Estimated by a model fitted to DFT

copper(001)/MnP-structured nickel monosilicide (210) interface / ML-estimated r²SCAN+rVV10 (remark: this method has passed no lab check, and failed one on pairs that react) / work of separation: 3 J/m²
trigonal IrGe4(0001)/hexagonal Ti2AlC(0001) junction / ML-estimated r²SCAN+rVV10 / work of separation: 4.3 J/m²
hexagonal zirconium(10-11)/cubic gallium arsenide (110) junction / ML-estimated r²SCAN+rVV10 (remark: this method failed a lab check: work of separation) / work of separation: 2.6 J/m²
Pnma ZrPtGe(100) on P6/mmm LaCu2(10-11) / ML-estimated r²SCAN+rVV10 / work of separation: 2.5 J/m²